# Approximate values from a learned model for known or invented materials (not simulated directly)

crystal	symmetry	system	method	remark	result
monoclinic AgZnBSe3	Pc	-	ML-r2SCAN+rVV10	-	predicted E_gap 1.85 eV
P-3m1 ZrTe2(0001) on Fm-3m MgSe(100)	-	-	ML-r2SCAN+rVV10	this method failed a lab check	work of interfacial separation 0.29 J m⁻²
In	I4/mmm	dilute Al solute	ML-r2SCAN	-	enthalpy of solution from the pure element 0.55 eV
orthorhombic Li2RhGeO6	Pnn2	neutral Li vacancy defect, Li-rich	ML-r2SCAN	-	defect formation energy 4.83 eV
cubic PdSi (100)	P213	-	ML-r2SCAN	-	γ_surf 0.71 J m⁻²
K2AgI3	Pnma	-	ML-r2SCAN+rVV10	without LO-TO splitting	highest phonon wavenumber at q = 0 (without LO–TO splitting) 138 1/cm
hexagonal C	P63/mmc	dilute limit of Fe doping	ML-r2SCAN+rVV10	-	enthalpy of solution from the pure element 5.31 eV
trigonal In6Co7Sn4Os3Pd2	P31m	-	ML-r2SCAN	-	bare plasma frequency ω_pl 2.79 eV
HfSiO4(101) with a Cu2ZnSiTe4(001) overlayer	-	-	ML-r2SCAN+rVV10	this method failed a lab check	work of interfacial separation 0.82 J m⁻²
Ag2Cr2O7	P-1	(100) surface, from the bulk band edges	ML-HSE06	-	ionization potential 7.84 eV
TiNb2O7	P1	-	ML-r2SCAN	-	effective mass (holes) 4.6 m_e
monoclinic K3RbAu2Br10	P21/c	-	ML-r2SCAN+rVV10	-	effective mass (holes) 4.6 m_e
ZrTiSe4 bilayer	-	-	ML-r2SCAN+rVV10	this method failed a lab check	interlayer separation energy 0.310 J m⁻²
LiTl(100) on top of SiC(110) [F-43m]	-	-	ML-r2SCAN+rVV10 with HSE06 band edges	this method failed a lab check	E_c − E_F at the interface 0.63 eV
Fe8VO4(PO4)7	P1	-	ML-r2SCAN+U	-	effective mass (holes) 18.0 m_e
monoclinic AuFeF5	C2/c	-	ML-r2SCAN+U and HSE06	-	ion-clamped dielectric constant 2.91
Ca(001) in contact with Sr2TiO4(001)	-	-	ML-r2SCAN+rVV10 with HSE06 band edges	-	E_c − E_F at the interface -0.26 eV
amorphous In2O3/WO3-doped ZnO (13.6 mol% In2O3 and 10.2 mol% WO3)	-	-	ML-r2SCAN with HSE06's shift	a learned potential made the glass; this method failed a lab check	predicted E_Tauc 2.68 eV
hexagonal K6CdTe4	P63mc	-	ML-r2SCAN	-	r2SCAN high-frequency relative permittivity 3.95
trigonal LiAgNpCl6 (10-10)	P-31c	-	ML-r2SCAN+rVV10	-	γ_surf 0.26 J m⁻²
amorphous Nb0.8Mg0.2O1.89N0.21 on GaN	-	-	ML-r2SCAN with hybrid band edges	a learned potential made the glass; this method failed a lab check	electron barrier height 0.72 eV
orthorhombic Rb6Na3As2PS9	Pmna	-	ML-r2SCAN, quasi-harmonic to first order	-	r2SCAN-calculated average linear thermal expansivity at T = 300 K 30.5 ppm/°C
ML MoTe2/Bi(01-12)	-	-	ML-r2SCAN+rVV10 with HSE06 band edges	this method failed a lab check	E_c − E_F at the interface 0.51 eV
hexagonal Re	P63/mmc	dilute limit of Rh doping	ML-r2SCAN	-	enthalpy of solution from the pure element -0.47 eV